Output of a DFT surrogate for known or invented materials (not first-principles results):

SiAs2 (Pbam, orthorhombic)
functional: ML-r²SCAN+rVV10
incompressibility: 27.8 GPa

CuScSe2 (P-43m), at 300 K
functional: ML-r²SCAN+rVV10
phonon thermal conductivity of the isotopically pure crystal: 2.67 W/(m·K)

glassy Al65In7As28
functional: ML-r²SCAN with HSE06's shift
remark: a learned potential made the glass; this method failed a lab check
predicted Eg (Tauc): 1.84 eV

Ba77Si12Sb4Se7 glass
functional: ML-r²SCAN+rVV10
remark: a learned potential made the glass
density ρ: 4.54 g cm⁻³